# Learned estimates of DFT results

ML-r²SCAN gives monoclinic Y2MgPt2Zn3(010) (Cm) a work function of 3.68 eV.